Properties predicted by machine learning (not calculations).

Calculations on Cr5 Mn1 Ta6 in Immm with ML-r2SCAN yield a magnetic moment of 0.307 μB per atom.
Calculations on Y3Cu3Ga8 in C2/m with ML-r2SCAN yield a magnetic moment of 0.000 μB per atom.
Calculations on Al1 Cl6 Li1 Mn1 in P-31c with ML-r2SCAN+U yield a magnetic moment of 0.000 μB per atom.
Calculations on Hf10Nb2Be4CaSi8Te4 in C2/m with ML-r2SCAN+rVV10 yield a magnetic moment of 0.000 μB per atom.